orthorhombic TbNiGe (Pnma) was studied in ML-r²SCAN, where its ρ(300 K) equals 46 μΩ·cm.
Within ML-PBEsol with spin–orbit coupling, tetragonal Sc5Sb4Te (I4/m) is found to have a ρ(300 K) of 19.6 μΩ·cm.
tetragonal Mg3Pd4Si (I4/mmm) was studied in ML-r²SCAN, where its ρ(300 K) equals 11.3 μΩ·cm.
Within ML-PBEsol with spin–orbit coupling, trigonal Y2Mg9Zn15Ir2Pt6 (P31m) is found to have a ρ(300 K) of 33.6 μΩ·cm.
monoclinic Hf2Ni7 (C2/m) was studied in ML-r²SCAN, where its ρ(300 K) equals 23.7 μΩ·cm.
MgZnSi (P63/mmc) was studied in ML-r²SCAN, where its ρ(300 K) equals 39.4 μΩ·cm.
Within ML-r²SCAN, MoPd4Ag (Pmmm) is found to have a ρ(300 K) of 11.3 μΩ·cm.
tetragonal YCu4N2 (P42/mnm) was studied in ML-r²SCAN, where its ρ(300 K) equals 19.3 μΩ·cm.
Within ML-r²SCAN, rhombohedral Ba9Si7Bi5Pd8 (R3m) is found to have a ρ(300 K) of 117 μΩ·cm.
trigonal ZrTaN (P3m1) was studied in ML-PBEsol with spin–orbit coupling, where its ρ(300 K) equals 21.6 μΩ·cm.
hexagonal V3CaN4 (P-6m2) was studied in ML-GGA-PBEsol, where its ρ(300 K) equals 28.2 μΩ·cm.
cubic BiPtTe (P213) was studied in ML-r²SCAN, where its ρ(300 K) equals 34.2 μΩ·cm.